Surrogate-model predictions for known or invented materials (not calculations).

InP0.375As0.625/Zn0.875Mg0.125Se0.125Te0.875 heterojunction on a (110) InAs substrate by ML-HSE06 with spin–orbit coupling (remark: this method failed a lab check) => hole barrier from the first layer into the second 0.15 eV
Al0.5625Ga0.4375As0.5625P0.4375/Ga0.25Al0.75As heterojunction on a (001) Al0.8125Ga0.1875P substrate by ML-HSE06 with spin–orbit coupling (remark: this method failed a lab check) => hole barrier from the first layer into the second -0.17 eV
GaAs0.25Sb0.75/In0.3125Al0.6875As on InP(001) by ML-HSE06 with spin–orbit coupling (remark: this method failed a lab check) => hole barrier from the first layer into the second 0.95 eV
Ge0.46875Si0.53125/Si0.125Ge0.84375Sn0.03125 heterojunction on a (001) Si0.5Ge0.5 substrate by ML-HSE06 with spin–orbit coupling (remark: this method failed a lab check) => hole barrier from the first layer into the second -0.49 eV
Cd0.625Zn0.375Se/AlSb0.75As0.25 heterojunction on a (001) InP substrate by ML-HSE06 with spin–orbit coupling (remark: this method failed a lab check) => hole barrier from the first layer into the second -1.20 eV
InP0.5625As0.4375/GaSb0.6875As0.3125 heterojunction on a (001) InP substrate by ML-HSE06 with spin–orbit coupling (remark: this method failed a lab check) => hole barrier from the first layer into the second -0.72 eV
MgTe0.375S0.625/Al0.5625In0.4375Sb heterojunction on a (001) GaSb substrate by ML-HSE06 with spin–orbit coupling (remark: this method failed a lab check) => hole barrier from the first layer into the second -1.66 eV
In0.8125Ga0.1875As0.5P0.5/Cd0.4375Mg0.5625Se on In0.9375Ga0.0625As(110) by ML-HSE06 with spin–orbit coupling (remark: this method failed a lab check) => hole barrier from the first layer into the second 1.19 eV
Ga0.8125Al0.1875P/Cd0.125Mg0.875S0.625Se0.375 heterojunction on a (001) Zn0.125Cd0.875Se substrate by ML-HSE06 with spin–orbit coupling (remark: this method failed a lab check) => hole barrier from the first layer into the second 1.56 eV
In0.125Ga0.875As0.125Sb0.875/In0.9375Ga0.0625As0.4375P0.5625 on AlAs0.25Sb0.75(001) by ML-HSE06 with spin–orbit coupling (remark: this method failed a lab check) => hole barrier from the first layer into the second 0.76 eV
InAs0.6875P0.3125/Zn0.1875Cd0.8125S0.6875Se0.3125 on InP(110) by ML-HSE06 with spin–orbit coupling (remark: this method failed a lab check) => hole barrier from the first layer into the second 1.19 eV
InP/MgS0.125Se0.875 on InP(001) by ML-HSE06 with spin–orbit coupling (remark: this method failed a lab check) => hole barrier from the first layer into the second 1.36 eV
In0.0625Al0.9375As0.9375Sb0.0625/Hg0.375Mg0.625S on In0.5Ga0.5P(001) by ML-HSE06 with spin–orbit coupling (remark: this method failed a lab check) => hole barrier from the first layer into the second 1.28 eV
Ga0.875In0.125Sb/MgSe0.375S0.625 heterojunction on a (001) GaSb substrate by ML-HSE06 with spin–orbit coupling (remark: this method failed a lab check) => hole barrier from the first layer into the second 2.39 eV
Ga0.375In0.625As/ZnS0.5625Se0.1875Te0.25 heterojunction on a (001) In0.375Al0.625As substrate by ML-HSE06 with spin–orbit coupling (remark: this method failed a lab check) => hole barrier from the first layer into the second 0.60 eV
Si0.125Ge0.875/Ge on Si0.5Ge0.5(001) by ML-HSE06 with spin–orbit coupling (remark: this method failed a lab check) => hole barrier from the first layer into the second -0.13 eV